Estimates, from a fitted model

# ML-estimated volume modulus [GPa]; ML-estimated volume per atom [Å³]
NaY3V2S10: 54 20.8
Ba3Sb2Br2F14: 33.9 18.21
Pr2Br: 41.0 30.4
Ca2CoF6: 80 12.98
LaCrNi4: 130 14.64
HLu(SiO3)2: 92 11.45
Rb3NiO3: 33.6 20.7
Re2Mo3N (#213): 366 13.23
FeH6Zn2 (#225): 77 7.24
Y2V4O13: 74 13.79
CoRuFePt: 217 13.20
SbPSe3: 28.4 26.3
SbBrO: 25.0 22.5
Na4AlB4Se15: 21.9 23.5
Y0.94Ho0.06B2C2 (#127): 119 10.25
MgCr2Se4: 74 21.6